Estimated by a model fitted to DFT

At the surrogate r²SCAN+rVV10 level, BP(110)/BeO(10-10) shows a work of interfacial separation of 0.9 J/m².
At the surrogate r²SCAN+rVV10 level, rhombohedral GeTe(11-20)/KI(100) shows a work of interfacial separation of 0.2 J/m².
According to surrogate r²SCAN+rVV10, YCu$_{5}$(10-10)/Cu(111) has a work of interfacial separation of 2.8 J/m².
According to surrogate r²SCAN+rVV10, AlP(111)A/BaSi$_{2}$O$_{5}$(100) has a work of interfacial separation of 0.6 J/m².
According to surrogate r²SCAN+rVV10, Sc$_{2}$Si$_{2}$O$_{7}$(010)/Na$_{4}$OI$_{2}$(001) has a work of interfacial separation of 0.5 J/m².
According to surrogate r²SCAN+rVV10, ZrSi(001)/Ir(111) has a work of interfacial separation of 4.6 J/m².
At the surrogate r²SCAN+rVV10 level, SiGe(110)/Y$_{6}$WO$_{12}$(11-20) shows a work of interfacial separation of 1.1 J/m².
According to surrogate r²SCAN+rVV10, Fm-3m ScSe(100) on Fm-3m Pd(111) has a work of interfacial separation of 3 J/m².
At the surrogate r²SCAN+rVV10 level, Mn$_{2}$Au(001)/ZnO(11-20) (remark: this method failed a lab check: work of separation) shows a work of interfacial separation of 2.2 J/m².
According to surrogate r²SCAN+rVV10, Fddd RuGa2(111) on P63/mmc WSe2(0001) has a work of interfacial separation of 0.4 J/m².
According to surrogate r²SCAN+rVV10, the Ce(111)/HfO$_{2}$(001) (tetragonal zirconia type) interface (remark: this method failed a lab check: a work of adhesion's change between two substrates) has a work of separation (WoS) of 1.9 J/m².
According to surrogate r²SCAN+rVV10, NiMnSb(100)/VB(111) has a work of interfacial separation of 3.7 J/m².